crystal & symmetry & case & method & remark & result \\
\hline
Cu2MnSiS4 & I-42m & - & ML-HSE06 & - & predicted band gap 2.8 eV \\
antifluorite K2S & - & temperature: 300 & ML-r2SCAN & - & mean lattice thermal conductivity with one isotope of each element at 300 K by the Boltzmann equation in r2SCAN 4 W/(m K) \\
orthorhombic O9Ra3Ru2Zn & Cmcm, No. 63 & (001)-oriented surface, from the bulk band edges & ML-r2SCAN & - & ionization potential 4.6 eV \\
AuSn (10-10)/Pd4Se (100) interface & - & - & ML-r²SCAN+rVV10 & this method failed a lab check & work of separation 2.9 J/m² \\
orthorhombic Lu2O5Zr & Cmcm, No. 63 & (110)-oriented surface & ML-r2SCAN & - & ionization potential 5.9 eV \\
CuIn3Si2 & P63/mmc & (30-31) surface & ML-RPBE & - & adsorption energy of CO by RPBE -0.2 eV \\
monoclinic Sb2Zn & P21/c, No. 14 & - & ML-r2SCAN & - & hole mass 0.27 m_e \\
tetragonal Be2GeP4Sn & I-4, No. 82 & - & ML-r2SCAN & - & electronic permittivity 10 \\